Machine-learning estimates, not calculations

formula & method & remark & work of separation [J/m²] \\
\hline
P4/mmm FePt(101) on Pmmn CrSBr(001) & surrogate r2SCAN+rVV10 & this method failed a lab check: work of separation & 0.3 \\
Li(110) on Ti$_{5}$Si$_{3}$(10−10) (Mn5Si3 type) & surrogate r2SCAN+rVV10 & this method has passed no lab check, and failed one on pairs that react & 2 \\